1. orthorhombic Ti8Rh7Ga15 [Imm2]: ML-r2SCAN figure of merit ρ_0λ 41.9 ×10⁻¹⁶ Ω m²